Calculated results with some random noise added

m-hafnium oxide, Nᵢ by approximate HSE06 hybrid DFT (remark: N_i can rearrange into a lower defect) → transition level above valence band (0/-1) 2.67 eV